Machine-learning estimates, not calculations

Q: What does ML-estimated r2SCAN+rVV10 give for a β-WP2 (021)/hexagonal Ti (0001) stack?
A: The ideal work of separation is 4.55 J/m^2.

Task: estimate the ML-estimated r2SCAN+rVV10 result for Pm-3m HoHg(111) on P-3m1 CaMg2As2(10-11) (remark: this method failed a lab check: work of separation).
Answer: ideal work of separation 1.38 J/m^2

Task: estimate the ML-estimated r2SCAN+rVV10 result for a cubic TiC (100)/tetragonal W5Si3 (100) stack.
Answer: ideal work of separation 2.17 J/m^2

Task: estimate the ML-estimated r2SCAN+rVV10 result for Cmc21 WP2(021) on I4/mmm Cs2HgO2(110) (remark: this method failed a lab check: work of separation).
Answer: ideal work of separation 0.49 J/m^2

Q: What does ML-estimated r2SCAN+rVV10 give for NiAl(110) on MoN(0001) (δ-MoN structure) (remark: this method has passed no lab check, and failed one on pairs that react)?
A: The ideal work of separation is 2.89 J/m^2.

Q: What does ML-estimated r2SCAN+rVV10 give for P63/mmc Hf(10-11) on I41/a BaWO4(001) (remark: this method failed a lab check: work of separation)?
A: The ideal work of separation is 2 J/m^2.

Task: estimate the ML-estimated r2SCAN+rVV10 result for a tetragonal Ti5Si4 (001)/cubic LiZn (100) stack.
Answer: ideal work of separation 2.37 J/m^2

Task: estimate the ML-estimated r2SCAN+rVV10 result for Fm-3m TiN(100) on I-42m Cu2CdSnTe4(101) (remark: this method failed a lab check: work of separation).
Answer: ideal work of separation 1.03 J/m^2

Task: estimate the ML-estimated r2SCAN+rVV10 result for a fcc Rh (110)/tetragonal WB (001) stack.
Answer: ideal work of separation 4.76 J/m^2

Task: estimate the ML-estimated r2SCAN+rVV10 result for a bcc Cs (110)/monoclinic As2Se3 (010) stack (remark: this method failed a lab check: work of separation).
Answer: ideal work of separation 0.89 J/m^2

Q: What does ML-estimated r2SCAN+rVV10 give for TiN (001) on orthorhombic perovskite-type NaTaO3 (120) (remark: this method failed a lab check: a work of adhesion's change between two substrates)?
A: The ideal work of separation is 0.86 J/m^2.

Q: What does ML-estimated r2SCAN+rVV10 give for a chalcopyrite MgGeP2 (100)/cubic ZnS (110) stack?
A: The ideal work of separation is 0.66 J/m^2.

Q: What does ML-estimated r2SCAN+rVV10 give for an orthorhombic Cu3Sn (001)/tetragonal Ti2N (111) stack?
A: The ideal work of separation is 2.95 J/m^2.

Q: What does ML-estimated r2SCAN+rVV10 give for a NiAs-type RhTe (10-11)/rhombohedral Bi (01-15) stack?
A: The ideal work of separation is 1.3 J/m^2.

Task: estimate the ML-estimated r2SCAN+rVV10 result for an antiperovskite Na3OCl (100)/cubic CsBr (110) stack.
Answer: ideal work of separation 0.38 J/m^2

Task: estimate the ML-estimated r2SCAN+rVV10 result for an orthorhombic BaPd (010)/trirutile MgTa2O6 (100) stack (remark: this method failed a lab check: work of separation).
Answer: ideal work of separation 1 J/m^2